Surrogate-model predictions

ML-HSE06 gives Sr on Al's site next to interstitial Na in wurtzite AlN a binding energy of the neutral pair of 5.25 eV.

ML-predicted HSE06 predicts that the nearest-neighbour pair of an interstitial Fe atom and Cl at an interstitial site in silicon has an equilibrium binding energy at the valence band's top of 0.01 eV.

ML-predicted HSE06 gives a complex of a P_Si substitution and Sc at a Si site in hafnon (HfSiO4) an energy released by the reaction P_Si(+1) + Sc_Si(+1) → P_Si–Sc_Si(+2) of -0.1 eV.

surrogate r2SCAN gives N_int in the -1 charge state in HfZrO4 (space group Pc) (ordered ferroelectric) a rate-limiting migration barrier of 0.92 eV.

ML-HSE06 predicts that an empty W lattice site directly beside the Li interstitial in bulk 2H-WSe2 has an energy lowering upon pairing, v_W(0) + Li_i(+1) → v_W–Li_i(+1) of 0.26 eV.

ML-predicted HSE06 predicts that one F atom in place of a host O atom in the first coordination shell of a single Fe atom replacing Hf in polar orthorhombic HfO2 (remark: shallow levels aren't counted) has a +1/0 charge-state transition energy above the VBM of 1.13 eV.

estimated HSE06 gives the nearest-neighbour configuration of the Na_i defect and the Cr interstitial in diamond (remark: shallow levels aren't counted) a location of ε(+2/+1) above the valence band edge of 2.57 eV.

ML-predicted HSE06 predicts that the Li_Ga-Se_N complex in wurtzite GaN has a binding energy (positive if they attract) (Li_Ga(-1) + Se_N(+1) → Li_Ga–Se_N(0)) of 1.43 eV.

surrogate r2SCAN predicts that interstitial Ta in charge state +1 in ZnS (zinc-blende) has a diffusion barrier of 1.14 eV.

estimated HSE06 gives Al on Cu's site next to Br on O's site in cuprite Cu2O a binding energy of the pair in charge state +1 of 1.03 eV.

estimated HSE06 gives B substituting for Ge next to O substituting for Ge in diamond-cubic Ge an association energy for B_Ge(-1) + O_Ge(+1) → B_Ge–O_Ge(0) of 0.4 eV.

ML-DFT-HSE06 gives a germanium vacancy adjacent to interstitial vanadium in zinc-blende SiGe (atomically ordered alloy) a pair binding energy for V_Ge (q = 0) + vanadium_i (q = +1) -> (V_Ge-vanadium_i) (q = +1) (positive means attraction) of 2.22 eV.

estimated r2SCAN predicts that N in interstitial configuration [-3] in CaF2 (fluorite-type) has an activation energy for migration of 1.52 eV.

surrogate HSE06 predicts that a complex of As substituting for O and a Cu_i interstitial in rutile TiO2 (space group P42/mnm) (remark: shallow levels aren't counted) has an energy of the 0/-1 transition above the valence band top of 3.24 eV.

ML-HSE06 gives a single F interstitial next to the Co_i defect in In0.5Ga0.5As, with In and Ga in alternate (001) planes (the real alloy is mostly random) (remark: shallow levels aren't counted) a +1/0 level, VBM-referenced of 0.32 eV.

ML-estimated HSE06 gives the As_N-Cl_N pair in BN (space group F-43m) (remark: shallow levels aren't counted) a E(+2/+1) − E_VBM of 4.74 eV.

surrogate HSE06 predicts that the iron interstitial next to the vanadium interstitial in wurtzite zinc oxide (space group P6₃mc) (remark: shallow levels aren't counted) has a (4+/3+) thermodynamic transition level above the valence band edge of 0.54 eV.

estimated r2SCAN gives migration of interstitial As in ZrO2 (space group P42/nmc) (tetragonal, charge -1) a diffusion barrier of 0.99 eV.

ML-HSE06 predicts that the nearest-neighbour pair of a single Zn atom replacing Ge and interstitial C in argutite (GeO2) (remark: shallow levels aren't counted) has a thermodynamic charge transition level (+2/0) from the valence band of 2.31 eV.

ML-estimated HSE predicts that a pair made of vanadium in an interstitial position and F in an interstitial position in bixbyite indium(III) oxide (space group Ia-3) has an Eb (F_i^{-1} + vanadium_i^{+2} → (F_i–vanadium_i)^{+1}, isolated defects minus complex) of 1.03 eV.

surrogate HSE06 predicts that a complex of Y at a site normally held by Sn and the Li_Sn substitutional defect at nearest-neighbour separation in alpha-SnO (space group P4/nmm) has a binding energy of the complex formed via Li_Sn(-1) + Y_Sn(+1) → Li_Sn–Y_Sn(0) of 0.33 eV.

ML-r2SCAN gives Mn interstitial with charge +2 in CdTe (zinc-blende) a migration energy of 0.5 eV.

surrogate HSE06 gives a complex of substitutional La on the B sublattice and the As vacancy in c-BAs a charge-neutral pair binding energy of 2.52 eV.

ML-estimated HSE06 gives Sr substituting for Si paired with one Te atom in place of a host O atom at nearest-neighbour distance in quartz (SiO2) (space group P3221) a reaction energy gain for Sr_Si(0) + Te_O(+1) → Sr_Si–Te_O(+1) of 5.4 eV.

ML-predicted r2SCAN gives Lu_Ni–V_Ni pair in Ni (space group Fm-3m) (fcc) a migration barrier of 1.47 eV.

surrogate HSE06 gives the +3 state of diffusing N interstitials in BeO (wurtzite) a migration barrier of 2.33 eV.

ML-predicted HSE06 predicts that substitutional antimony on the tin sublattice next to a W_Sn substitution in rutile SnO2 has a binding energy with pair and constituents neutral of 0.04 eV.

ML-predicted HSE06 predicts that the -4 state of Sc-site Sr with an adjacent Sc vacancy in Sc2O3 (bixbyite) has a migration energy of 2.69 eV.

ML-HSE06 gives a complex of gallium at a phosphorus site and a V_P vacancy in zinc-blende InP (space group F-43m) (remark: shallow levels aren't counted) a ε(+2/+1) referenced to the valence band edge of 0.33 eV.

ML-estimated HSE06 predicts that Ca on Ga's site next to interstitial Be in monoclinic Ga2O3 (remark: shallow levels aren't counted) has a transition level below conduction band (+2/+1) of 4 eV.

ML-predicted HSE06 gives a nearest-neighbor pair of a Lu atom occupying a Si site and a B atom occupying a Si site in beta-Si3N4 (space group P63/m) (remark: shallow levels aren't counted) a -1/-2 charge-state transition energy above the VBM of 1.97 eV.

estimated HSE06 gives Ag on Zr's site next to Ba on Si's site in zircon, ZrSiO4 (remark: shallow levels aren't counted) an energy of the +2/+1 transition above the valence band top of 0.17 eV.